Crystal	Symmetry	Functional	Average acoustic velocity [km/s]
Hf3Ga6Mo8Ru6W2	R-3m	ML-r²SCAN	3.40
hexagonal BiAgSr	P6₃/mmc, #194	ML-r²SCAN+rVV10	2.07
K2CuCl4	P4/mmm	ML-r²SCAN+rVV10	2.17
cubic InCuNiNb	F-43m, #216	ML-r²SCAN	2.71
cubic V₂TiO₄	Fd-3m, #227	ML-r²SCAN	4.28
GdYGe	I4/mmm	ML-r²SCAN	2.81
CsCu2NbTe4	Ama2	ML-r²SCAN+rVV10	1.60
Au2ScZr3	C2/m	ML-r²SCAN	2.40
orthorhombic VRb₃Se₄	Ama2, #40	ML-r²SCAN+rVV10	1.54
orthorhombic MgSr₄Si₂N₆	Fddd, #70	ML-r²SCAN	3.69
trigonal TiGa₂Ta₄N	P-3m1, #164	ML-r²SCAN	2.91
monoclinic W₄Pt₂La₃	C2/m, #12	ML-r²SCAN	2.12